However they are worded, all statements below give machine-learned estimates of the named method's results, not calculations or measurements. Some random noise has been added.

Note on the W(110)/NaF(001) (rock salt type) junction incorporating 3.6 atoms of Cl per square nanometre (remark: this method failed a lab check: a work of adhesion's change between two substrates): relaxed work of separation with ML-predicted r2SCAN+rVV10 is 0.3 J m⁻².
Entry for the Mn$_{\mathrm{i}}$-Ta$_{\mathrm{Si}}$ complex in zincblende Si$_{0.5}$Ge$_{0.5}$ (ordered alloy): ML-predicted HSE E$_b$ (energy cost of separating the pair) for neutral pair from neutral constituents = about 1.3 eV.
Evaluating the film-substrate work of separation (including relaxation, with the impurity remaining on the surface where it is more stable) for LiGaO2(010) (β-NaFeO2 type) coated with Rh(111), with Cl at 1/2 monolayer coverage at the boundary (remark: not checked against measurements) with ML-predicted r²SCAN gives about 0.3 J m⁻².
Result for Ba on Sc's site next to Ca on Sc's site in cubic Sc2O3 (Ia-3), ML-predicted HSE level, E_bind (neutral defects, positive = bound): 0.02 eV.
Using ML-predicted HSE, we find that the association energy (energy released on pairing) for neutral defects for As replacing Hf complexed with Be replacing Zr in ordered Hf$_{0.5}$Zr$_{0.5}$O$_2$ (Pc, an ordered alloy) is about 4.21 eV.
The entry for one S atom adsorbed on the sheet with the Bi-on-S substitution as its nearest neighbour in monolayer WS2 records the ML-predicted HSE neutral complex binding energy as 0.4 eV.
The ML-predicted r²SCAN functional places the interfacial work of separation for an interface holding S at 11.1 atoms per nm² between In(101) and BaWO4(001) (scheelite type) (remark: not checked against measurements) at 0.4 J m⁻².
Estimated association energy (positive means attraction) for neutral pair from neutral constituents for Re on B's site next to interstitial Fe in cubic BAs (F-43m) (ML-predicted HSE): about 0.4 eV.
For substitutional Ga on the Si site at the interface that Si(001) forms with YPd3 (remark: an idealized interface), the energy of segregation (dopant at the optimal interface site minus dopant in the semiconductor) expected from ML-predicted r²SCAN is -0.78 eV.
The short answer is that the ML-predicted r²SCAN bulk-to-interface segregation energy for Ga occupying one Si site in the interfacial region of Lu/Si(110) (remark: an idealized interface) is about -0.7 eV.
Applied to W(110) on Pd2Si(0001) (Fe2P type) with Cl impurities at 4.2e14 cm⁻² between them (remark: this method has passed no lab check, and failed one on pairs that react), ML-predicted r2SCAN+rVV10 gives the impurity-modified work of separation as 1.50 J m⁻².
For the Pb(001)/NiSi(011) (MnP type) interface with N at 0.56 monolayer coverage (remark: not checked against measurements), the relaxed work of separation expected from ML-predicted r²SCAN is 1.0 J m⁻².
What does ML-predicted r²SCAN give for the segregation energy per dopant atom of P at a site normally held by Si at the interface of SiGe(001) with an overlayer of Y2Au (relaxed from COD 2018284) (remark: an idealized interface)? -1.6 eV.
We consider one Bi atom in place of a host Si atom in the interfacial region of a-HfO2/Si(001) (remark: an idealized interface; a learned potential made the glass), for which the ML-predicted r²SCAN segregation energy (final minus initial energy as the dopant leaves the semiconductor interior for the best interface site) is -0.4 eV.
For the E_bind (neutral defects, positive if bound) of the carbon–bismuth complex (C(i)–Bi(O)) in ceria (CeO2), ML-predicted HSE yields about 0.41 eV.
Using ML-predicted HSE, we find that the pair binding energy for neutral defects (positive if bound) for an interstitial chromium atom next to substitutional tantalum (Cr(i)–Ta(Ge)) in diamond-cubic Ge is 1.6 eV.
For the Ca (fcc)/Si(001) interface with an interstitial Pt atom (remark: an idealized interface), the segregation energy (final minus initial energy as the dopant leaves the semiconductor interior for the best interface site) at the ML-predicted r²SCAN level of theory is -3.6 eV.
System: the Ir(001)/Li2SiO3(100) (lithium metasilicate type) interface after the addition of a sheet density of 3.4e14 F atoms per cm² (remark: this method failed a lab check: a work of adhesion's change between two substrates); functional: ML-predicted r2SCAN+rVV10; relaxed work of adhesion: 0.6 J m⁻².
